Estimated by a model fitted to DFT

anatase TiO2, Fe on the Ti site paired with a Ti vacancy [-3]
functional: ML-estimated r2SCAN
long-range migration barrier: 2.24 eV

SiC (F-43m), -1 state of Lu on C moving with a neighbouring V_C, 3C
functional: ML-estimated r2SCAN
activation energy for migration: 4.73 eV

BeO (P63mc), vacancy-mediated C diffusion, wurtzite, on O's site, paired with a vacancy of O, charge -2
functional: ML-r2SCAN
diffusion barrier: 5.58 eV

HfO2 (Pca21), N atom at an interstitial site [+5], polar orthorhombic
functional: surrogate r2SCAN
rate-limiting migration barrier: 1.34 eV

rutile GeO2, N_O with a neighbouring V_O in charge state -1
functional: ML-estimated r2SCAN
migration barrier: 3.71 eV

GaAs, W on interstitial sites in the +1 charge state, zinc-blende
functional: ML-predicted HSE06
hopping barrier for long-range diffusion: 1.25 eV

zinc-blende ZnTe, interstitial P atoms, q = -1
functional: ML-estimated HSE06
migration energy: 0.66 eV